Neural-network predictions for materials that may not exist (not simulated directly):

Compound; Symmetry; System; Method; Result
NaLu2F7; R-3m; -; ML-r2SCAN shifted to the HSE06 gap; optical anisotropy Δn (589 nm) 0.0079
ordered LiI0.8Br0.2; P3m1; at 300 K; ML-r2SCAN+rVV10; phonon thermal conductivity 1.81 W/mK
CsLi2Be2H7; Pnma; -; ML-r2SCAN shifted to the HSE06 gap; Abbe number 31.8
PtGeSe4; C2/m; -; ML-r2SCAN+rVV10; predicted minimum direct band gap 1.02 eV